Neural-network predictions for possibly hypothetical materials

When Ba₅LaCd₃AgP₆ (Imm2) is calculated with ML-hybrid DFT (HSE06), the estimated energy band gap is 0.8 eV.